# Properties predicted by machine learning for materials that may not exist (not first-principles results)

With ML-r2SCAN, we obtain for glassy Ge0.28As0.11Se0.61 (remark: a learned potential made the glass) a static relative permittivity of 10.

Calculations on interstitial La in Ge2TeSe in P-1 with an ML model of the study of a defect (r2SCAN+rVV10, against HSE06's band edges) (remark: further charges may be stable) yield a defect formation energy at mid-gap under the most favorable growth conditions of 3.4 eV.

Calculations on KBaGeNbO6 in F-43m, No. 216 with ML-r2SCANh (remark: without LO-TO splitting) yield a highest phonon wavenumber at q = 0 (without LO–TO splitting) of 805 cm⁻¹.

With ML-r2SCAN, we obtain for Ca in contact with 4H-SiC(000-1) an interface energy E_int of 1.1 J/m2.

Calculations on a (100)-oriented surface of BeSiAs2 in I-42d, No. 122 (from the bulk band edges) with ML-HSE06 yield an E_vac − E_VBM of 5.6 eV.

Calculations on glassy Nb0.7Te0.3O2.35 with ML-r2SCAN with HSE06's shift (remark: a learned potential made the glass; this method failed a lab check) yield a predicted optical gap E_opt from Tauc extrapolation of 3.8 eV.

Calculations on D0a Cu3Al(001)/orthorhombic GeAsSe(001) with ML-r2SCAN+rVV10 with HSE06 band edges (remark: this method failed a lab check) yield a φ_Bn of 0.9 eV.

With ML-r2SCAN+rVV10, we obtain for a (110)-oriented surface of Na3BiSe3 in P213, No. 198 a specific surface energy of 0.4 J/m2.

With ML-r2SCAN, we obtain for Ag2InGa2 in P63/mmc, No. 194 (remark: without LO-TO splitting) a highest phonon wavenumber at q = 0 (without LO–TO splitting) of 193 cm⁻¹.

With ML-r2SCAN+D3, we obtain for glassy Ge0.29Sb0.16S0.55 (remark: a learned potential made the glass) a formation energy per atom (ΔE_f) of -0.2 eV/atom.

Calculations on PtSn in contact with AlGaN2(000-1) with ML-r2SCAN yield an interface energy E_int of 2.2 J/m2.

With ML-r2SCAN and r2SCAN+rVV10, we obtain for Na6TaTlSi2S9 in P-1, No. 2 a static k value of 12.